Estimated by a model fitted to DFT

- 3C-Ag(100) with a L12 Ni3Si(110) overlayer: estimated r²SCAN+rVV10 work of separation (WoS) 2.8 J m-2
- orthorhombic YCuS2(001) with a tetragonal Sr3Ti2O7(001) overlayer: estimated r²SCAN+rVV10 work of separation (WoS) 0.6 J m-2
- cubic ErSb(100) with a cubic LuS(100) overlayer: estimated r²SCAN+rVV10 work of separation (WoS) 1.1 J m-2
- hexagonal close-packed Lu(10-11) with a cubic CoSi(110) overlayer: estimated r²SCAN+rVV10 work of separation (WoS) 3.9 J m-2
- CuZn(110) on NbC(110) (rock salt structure): estimated r²SCAN+rVV10 (remark: this method has passed no lab check, and failed one on pairs that react) interfacial cleavage energy 3 J m-2
- trigonal Se(10-10) with an orthorhombic LaAsTe(001) overlayer: estimated r²SCAN+rVV10 work of separation (WoS) 0.6 J m-2
- hexagonal Mg(10-10) with an orthorhombic Fe3Al2Si4(001) overlayer: estimated r²SCAN+rVV10 work of separation (WoS) 2.1 J m-2
- P63/mmc Ti2InN(0001) on P-3m1 Ti2O(01-11): estimated r²SCAN+rVV10 work of separation (WoS) 3.9 J m-2